Machine-learning estimates, not calculations

With ML-r²SCAN+rVV10, we obtain for Co2MnSi(211) covered by TiSi2(001) [Fddd] a work of separation (WoS) of 4.34 J m-2.
With ML-r²SCAN+rVV10, we obtain for P63/mmc Ti(10-11) on P-31m Ta2N(0001) a work of separation (WoS) of 6.16 J m-2.
Calculations on hexagonal Co(10-11) covered by Nb5Si3(100) with ML-r²SCAN+rVV10 yield a work of separation (WoS) of 4.36 J m-2.
Calculations on ScAlN2(110) [wurtzite (10-10)] covered by Ca2SnO4(101) with ML-r²SCAN+rVV10 yield a work of separation (WoS) of 1.51 J m-2.
Calculations on InGaSb2(112) [zincblende (110)] covered by BaBiO3(111) with ML-r²SCAN+rVV10 yield a work of separation (WoS) of 1.45 J m-2.
With ML-r²SCAN+rVV10, we obtain for Pm-3m HoRh(110) on Im-3m Fe(110) a work of separation (WoS) of 3.46 J m-2.
With ML-r²SCAN+rVV10, we obtain for Ga(010) on TaC(001) (rock salt structure) (remark: this method has passed no lab check, and failed one on pairs that react) an interfacial cleavage energy of 1.64 J m-2.
Calculations on cubic GaN(110) covered by Zr3Te(110) with ML-r²SCAN+rVV10 (remark: this method failed a lab check: work of separation) yield a work of separation (WoS) of 3.45 J m-2.
With ML-r²SCAN+rVV10, we obtain for Cs2Se3(110) covered by Mg(0001) (remark: this method failed a lab check: work of separation) a work of separation (WoS) of 0.81 J m-2.
With ML-r²SCAN+rVV10, we obtain for Sb2TeSe2(0001) covered by CuGaO2(01-12) a work of separation (WoS) of 0.4 J m-2.
With ML-r²SCAN+rVV10, we obtain for Fe2O3(01-12) covered by Ir(110) (remark: this method failed a lab check: work of separation) a work of separation (WoS) of 2.25 J m-2.
With ML-r²SCAN+rVV10, we obtain for Gd2BiO2(101) covered by YGa2(0001) a work of separation (WoS) of 2.28 J m-2.